Calculated results with some random noise added

At the approximate HSE06 level, a pair made of Hf-site Al and Hf-site Ta in baddeleyite-type hafnium(IV) oxide shows an association energy (energy released on pairing) for neutral pair from neutral constituents of 4 eV. According to approximate HSE06, a pair made of a monovacancy and Li at an interstitial site in elemental silicon (remark: the atom fills the vacancy; the host may rearrange around v_Si(-2)) has an association energy (energy released on pairing) for (v_Si–Liᵢ) (q = -2) formed from v_Si (q = -2) + Liᵢ (q = +1) + e⁻ of 1.91 eV. At the approximate HSE06 level, a pair made of C-site O and H at an interstitial site in 4H-carborundum shows an association energy (energy released on pairing) for neutral pair from neutral constituents of 2.62 eV. According to approximate HSE06, a pair made of O-site F and O-site F in α-aluminum(III) oxide has an association energy (energy released on pairing) for neutral pair from neutral constituents of 2.49 eV.